A fitted model's guesses for known or invented materials (not first-principles results):

| Compound | Functional | Electron barrier [eV] |
|---|---|---|
| NiAl(110) in contact with Y2O3(110) (bixbyite structure) | ML-r2SCAN+rVV10 with HSE06 band edges | 2.09 |
| Pd(111) in contact with GaN(10−10) (wurtzite structure) | ML-r2SCAN+rVV10 with HSE06 band edges | 1.77 |
| Mo(110) in contact with MoO3(100) (molybdite structure) | ML-r2SCAN+rVV10 with HSE06 band edges | 0.34 |
| AgMg(110) on TiO2(001) (anatase structure) | ML-r2SCAN+rVV10 with HSE06 band edges | 0.04 |
| Ir(001) in contact with BaO(110) (rock salt structure) | ML-r2SCAN+rVV10 with HSE06 band edges | 1.04 |
| Pb(001) in contact with Sr-terminated SrZrO3(101) (orthorhombic perovskite structure) | ML-r2SCAN+rVV10 with HSE06 band edges | 2.13 |
| Sc(0001) in contact with LaPO4(001) (monazite structure) | ML-r2SCAN+rVV10 with HSE06 band edges | 2.04 |
| Pd(111) on PbO(001) (litharge structure) | ML-r2SCAN+rVV10 with HSE06 band edges | 0.94 |
| Pd(111) in contact with MgTiO3(0001) (ilmenite structure) | ML-r2SCAN+rVV10 with HSE06 band edges | 2.81 |
| Re(0001) in contact with Sr-terminated SrSnO3(010) (orthorhombic perovskite structure) | ML-r2SCAN+rVV10 with HSE06 band edges | 0.14 |
| La(001) in contact with Y2Si2O7(110) (thortveitite structure) | ML-r2SCAN+rVV10 with HSE06 band edges | 1.35 |
| Al3Sc(111) on TiO2(101) (rutile structure) | ML-r2SCAN+rVV10 with HSE06 band edges | 0.33 |
| Rh(111) on Ca-ended CaSnO3(010) (orthorhombic perovskite structure) | ML-r2SCAN+rVV10 with HSE06 band edges | 0.89 |
| Pt(001) in contact with Li2SiO3(100) (lithium metasilicate structure) | ML-r2SCAN+rVV10 with HSE06 band edges | 3.98 |
| Nb(110) on Si2N2O(110) (sinoite structure) | ML-r2SCAN+rVV10 with HSE06 band edges | 3.62 |
| Ca(111) on Ga2O3(01−12) (corundum structure) | ML-r2SCAN+rVV10 with HSE06 band edges | 0.27 |